MoNi$_{3}$Pt$_{2}$ in C2/m
functional: ML-r2SCAN
transverse contraction ratio: 0.326